Surrogate-model predictions

Crystal, Theory, Interfacial work of separation [J/m2]
W(110) (Im3̄m) on ScB₁₂(111) (Fm3̄m), ML-r²SCAN+rVV10, 6.69
Pt₃Ge(101) (I4/mcm) on Mo₃Si(110) (Pm3̄n), ML-r²SCAN+rVV10, 4.59
Ni₃P(101) (I4̄) on Ta₃B₂(110) (P4/mbm), ML-r²SCAN+rVV10, 4.78
Fm-3m HfC(100) on R-3m HgIn(01-12), ML-r²SCAN+rVV10, 1.3